1. Ag(111) in contact with Y2O3(110): ML-r2SCAN+rVV10 with HSE06 band edges n-type Schottky barrier height 2.78 eV